None of the values below was calculated or measured; each is a machine-learned estimate of what the named method would yield. Some random noise has been added.

Based on estimated HSE06, the neutral-pair binding energy (positive when the pair is more stable than its separate neutral parts) for the Mn interstitial immediately neighbouring substitutional Br on the O site in anatase TiO2 is estimated at about -0.5 eV.
Q: What is the estimated HSE06 pair binding energy (neutral charge states, negative if unbound) for the nearest-neighbour pair of one Mn atom in an interstitial position and a single Sn atom replacing Si in 3C-SiC? A: 0.58 eV.
For the binding energy (neutral pair relative to its separate neutral parts, positive if bound) for a complex of one Zr atom in place of a host Si atom and one Zr atom in an interstitial position at nearest-neighbour separation in SiO2, the estimated HSE06 value is 1.9 eV.
For the neutral complex binding energy of the first-neighbour pair formed by an interstitial S atom and an interstitial Sc atom in diamond, estimated HSE06 yields about 5.9 eV.
Within the estimated HSE06 approximation, the neutral-pair binding energy (positive when the pair is more stable than its separate neutral parts) for Ni at a site normally held by Ti with Br occupying one O site as its nearest neighbour in anatase TiO2 takes the value 4.17 eV.
In estimated HSE06, the pairwise binding energy associated with La on the B sublattice immediately neighbouring the Si_N substitutional defect in cubic BN (remark: all defects neutral) is 1.31 eV.
Using estimated HSE06, we find that the binding energy (separated minus paired, all defects neutral) for a single B atom replacing Zr and an extra Cu atom between lattice sites in adjacent positions in the HfZrO4 lattice is 4.80 eV.
Within estimated HSE06, the pair binding energy (neutral charge states, negative if unbound) for a complex of interstitial Na and an interstitial F atom at nearest-neighbour separation in MoS2 (P63/mmc) comes to 1.4 eV.
For a system consisting of one Pt atom in an interstitial position and one Ru atom in an interstitial position in adjacent positions in the GaSb lattice, the estimated HSE06 pair dissociation energy (energy needed to split the neutral pair into isolated neutral defects) is 0.8 eV.
For reference, the estimated HSE06 pair dissociation energy (energy needed to split the neutral pair into isolated neutral defects) for interstitial Pt with the Hf_i defect as its nearest neighbour in cubic BN is 1.9 eV.
Estimated HSE06 | a single F interstitial adjacent to an interstitial Li atom in Y2O3 | defect-pair binding energy (all species neutral, positive for attraction) | 4.2 eV
Estimated HSE06 defect-pair binding energy (all species neutral, positive for attraction) for the Si-on-C substitution next to the Be-on-C substitution in diamond: 2.3 eV.
Using estimated HSE06, we find that the neutral binding energy (referenced to the two isolated neutral defects, positive if pairing is favoured) for a single Cl atom replacing O with a single Ge atom replacing Al as its nearest neighbour in α-Al2O3 is 0.74 eV.
Method: estimated HSE06; property: neutral binding energy (referenced to the two isolated neutral defects, positive if pairing is favoured); structure: a defect pair in TiO2 (P42/mnm) with one Li atom in an interstitial position next to N at a site normally held by O; value: 2.3 eV.
Applied to the nearest-neighbour configuration of the As_P substitutional defect and interstitial C in GaP, estimated HSE06 gives the defect-pair binding energy (all species neutral, positive for attraction) as 0.5 eV.
In the case of the nearest-neighbour configuration of an extra Hf atom between lattice sites and the Li-on-Al substitution in wurtzite AlN (remark: all defects neutral), the defect-defect binding energy from estimated HSE06 is 7.45 eV.
